All values below are estimates from a machine-learned model of what the named method would give, not calculations or measurements. Some random noise has been added.

The binding energy (positive if they attract) (between neutral defects) for the Ti_Al-N_As complex in zinc-blende aluminium arsenide (F-43m), according to ML-predicted HSE06 hybrid DFT, is 1.5 eV.
As for Ir(111) on CaWO4(001) with an amount of Cl equivalent to 0.85 ML where the two meet (remark: not checked against measurements), the relaxed separation work with ML-predicted r2SCAN meta-GGA comes out at 0.1 J/m^2.
Estimated total binding energy for a vacant site bordered by one Al and three Te in substitutional positions in diamond-cubic Ge (No. 227) (remark: all defects neutral) (ML-predicted HSE06 hybrid DFT): about 7.3 eV.
Evaluating the complex binding energy for neutral defects (energy released on pairing) for H in an interstitial position complexed with a Re dopant on a Si site in zinc blende Si0.5Ge0.5 (atomically ordered alloy) with ML-predicted HSE06 hybrid DFT gives 2.18 eV.
The ML-predicted r2SCAN meta-GGA result for the relaxed adhesion energy (work per area to split the interface, minimized over which surface keeps the impurity) of Nb(110) on B-terminated Ta2B(001) with C at 13.5 atoms per nm² where the two meet (remark: not checked against measurements) is 3.49 J/m^2.
If you need the segregation energy (negative when the best interface site is more stable than a site inside the semiconductor) for an interface between Hf (hcp) and Si(100) containing a substitutional Al atom (remark: an idealized interface), ML-predicted r2SCAN meta-GGA gives about -1.5 eV.
In the ML-predicted HSE06 hybrid DFT description of the (S<sub>i</sub> + Cr<sub>i</sub>) complex in zinc-blende SiGe (F-43m, an ordered alloy), the binding energy of the complex (neutral pair from neutral constituents, positive means attraction) is 1.0 eV.
[ML-predicted r2SCAN meta-GGA] The interface segregation energy for Pd2Ge on Si(111) with substitutional B on the Si site at the interface (remark: an idealized interface) is -0.36 eV.
